CeGa3As2P6 in Pm-3m | ML-r²SCAN+rVV10 | bulk modulus B_0 84 GPa
hexagonal Nb5N6(0001)/hexagonal MoSe2(0001) | ML-r²SCAN+rVV10 (remark: this method failed a lab check) | W_sep 1.10 J m-2
BaCa2ZnS4 in Cmcm | ML-r²SCAN+rVV10 | bulk modulus B_0 56 GPa
melt-quenched amorphous SiC0.453N0.109 (2.377 g/cc) | ML-r²SCAN+rVV10 (remark: a learned potential made the glass) | Young modulus 153 GPa
Ba2Ti11O24 in P1 | ML-r2SCAN | shear elastic modulus 60 GPa
Fr3CaRu2Cl12 in Cm | ML-HSE06 | predicted energy gap 1.38 eV
LaAu3Ga4 in P4/mmm | ML-r2SCAN | ΔH_f -0.56 eV per atom
melt-quenched amorphous germanium-silicon-selenium (17 at.% Ge, 24 at.% Si and 59 at.% Se) | ML-r²SCAN+D3 (remark: a learned potential made the glass) | energy of formation -0.28 eV per atom